{"compound": "amorphous Ge17Si4Te68Se11 (at.%)", "method": "ML-r²SCAN+D3", "remark": "a learned potential made the glass", "estimated electronic band gap ignoring tail states [eV]": 1.04}
{"compound": "amorphous (Sc2O3)0.372(SiO2)0.54(Al2O3)0.088", "method": "ML-hybrid DFT (HSE06)", "remark": "a learned potential made the glass", "estimated band gap including tail states [eV]": 5.50}
{"compound": "amorphous Ga18Ge12Se70", "method": "ML-hybrid DFT (HSE06)", "remark": "a learned potential made the glass", "estimated electronic band gap ignoring tail states [eV]": 2.10}
{"compound": "silicon tantalum aluminum oxynitride glass (Ta/(Si+Ta+Al) = 0.27, Al/(Si+Ta+Al) = 0.16, N/(N+O) = 0.4)", "method": "ML-hybrid DFT (HSE06)", "remark": "a learned potential made the glass", "estimated band gap including tail states [eV]": 3.40}
{"compound": "amorphous (SiO2)0.59(SrO)0.41", "method": "ML-hybrid DFT (HSE06)", "remark": "a learned potential made the glass", "estimated band gap including tail states [eV]": 5.36}
{"compound": "amorphous Ge44As5Sb39Te12 (at.%)", "method": "ML-hybrid DFT (HSE06)", "remark": "a learned potential made the glass", "estimated electronic band gap ignoring tail states [eV]": 1.25}
{"compound": "amorphous Ga20Ge14As17Te35Se14", "method": "ML-hybrid DFT (HSE06)", "remark": "a learned potential made the glass", "estimated electronic band gap ignoring tail states [eV]": 1.63}
{"compound": "amorphous Sb94Ti6 oxynitride with 40% N", "method": "ML-hybrid DFT (HSE06)", "remark": "a learned potential made the glass", "estimated band gap including tail states [eV]": 2.47}
{"compound": "amorphous Ga13Ge7Te26Se54 (at.%)", "method": "ML-r²SCAN+D3", "remark": "a learned potential made the glass", "estimated electronic band gap ignoring tail states [eV]": 1.25}
{"compound": "amorphous Ga10As19Se71 (at.%)", "method": "ML-r²SCAN+D3", "remark": "a learned potential made the glass", "estimated electronic band gap ignoring tail states [eV]": 1.47}
{"compound": "amorphous (SiO2)0.49(MgO)0.46(TiO2)0.05", "method": "ML-hybrid DFT (HSE06)", "remark": "a learned potential made the glass", "estimated band gap including tail states [eV]": 4.70}
{"compound": "amorphous Si0.77Sr0.14Mg0.09O1.04N0.49", "method": "ML-DFT (r2SCAN)", "remark": "a learned potential made the glass", "estimated band gap including tail states [eV]": 3.49}
{"compound": "amorphous La41Si40Y19 oxynitride with 7% N", "method": "ML-DFT (r2SCAN)", "remark": "a learned potential made the glass", "estimated band gap including tail states [eV]": 3.89}
{"compound": "amorphous Sr60Si23Mg17 oxide", "method": "ML-hybrid DFT (HSE06)", "remark": "a learned potential made the glass", "estimated band gap including tail states [eV]": 4.60}
{"compound": "amorphous Ge38Si15S47 (at.%)", "method": "ML-hybrid DFT (HSE06)", "remark": "a learned potential made the glass", "estimated electronic band gap ignoring tail states [eV]": 2.11}
{"compound": "amorphous Ge22Se61S17 (at.%)", "method": "ML-hybrid DFT (HSE06)", "remark": "a learned potential made the glass", "estimated electronic band gap ignoring tail states [eV]": 2.55}
{"compound": "amorphous (TiO2)0.577(Y2O3)0.237(SiO2)0.141(Ta2O5)0.045", "method": "ML-hybrid DFT (HSE06)", "remark": "a learned potential made the glass", "estimated band gap including tail states [eV]": 4.39}
{"compound": "amorphous As74S26 (at.%)", "method": "ML-hybrid DFT (HSE06)", "remark": "a learned potential made the glass", "estimated electronic band gap ignoring tail states [eV]": 1.91}
{"compound": "amorphous Al41As39La20 oxynitride with 25% N", "method": "ML-hybrid DFT (HSE06)", "remark": "a learned potential made the glass", "estimated band gap including tail states [eV]": 3.94}
{"compound": "amorphous Si78Al14Ti8 oxide", "method": "ML-DFT (r2SCAN)", "remark": "a learned potential made the glass", "estimated band gap including tail states [eV]": 3.46}
{"compound": "amorphous Si13Sb29Te13S45 (at.%)", "method": "ML-r²SCAN+D3", "remark": "a learned potential made the glass", "estimated electronic band gap ignoring tail states [eV]": 1.70}
{"compound": "amorphous (SiO2)0.795(Sc2O3)0.139(Y2O3)0.066", "method": "ML-hybrid DFT (HSE06)", "remark": "a learned potential made the glass", "estimated band gap including tail states [eV]": 5.74}
{"compound": "amorphous As44Sb19Te37 (at.%)", "method": "ML-r²SCAN+D3", "remark": "a learned potential made the glass", "estimated electronic band gap ignoring tail states [eV]": 1.01}
{"compound": "amorphous Ge11Sb16Te21S52 (at.%)", "method": "ML-hybrid DFT (HSE06)", "remark": "a learned potential made the glass", "estimated electronic band gap ignoring tail states [eV]": 1.94}